Estimates, from a fitted model

ML-estimated electron effective mass [m_e]
BaAs4S7, 1.4
LiSb2, 0.30
Sc4Zn5S11, 1.1
K0.1Tl0.9Se, 0.33
SbI [C2/m], 0.22
Y2Se2O [Immm], 1.3
TlLiS, 0.38
Ca6Sb7Ga3, 0.33
P0.99Te0.01, 0.50
Pb0.89Eu0.11Te, 0.09
TiSe1.9Mo0.1O6, 4.4
KBeSb [P6_3/mmc], 0.44
Cd1.15In1.7Sn0.045Pt0.105O4, 0.22
FeInS3, 2.8
Li6Nb2TeO11, 2.2
NaNbS3, 1.1
Te2Zn3, 0.19
TbSeBr, 0.77
LaTeBr, 0.65
BaMg2P1.5As0.5, 0.44
Cd1.15In1.7Sn0.135Ge0.015O4, 0.22
Li2.1Sb0.1Se0.9, 0.41
Sr2BeP2, 0.51
BiSeCl [P63mc], 0.31